crystal & space group & functional & formation energy [eV/atom] \\
\hline
InGa$_3$B$_4$O$_{12}$ & C2/c, No. 15 & ML-r2SCAN+rVV10 & -2.37 \\
Ca3Zn2Al4 & C2/m & ML-r2SCAN & -0.32 \\